LaRh3Ge2 (C2/m) by ML-r²SCAN -> plasma frequency 2.50 eV
AgB₂AsO₆ (C2/c, No. 15) by ML-r²SCAN+rVV10 -> bulk modulus 74 GPa
BaScF5 (C2/c), (10-1) surface by ML-r²SCAN -> ionization potential 8.68 eV
a-P₈Te₁₆S₇₆ (at.%) by ML-r²SCAN (remark: a learned potential made the glass) -> static dielectric constant 9.3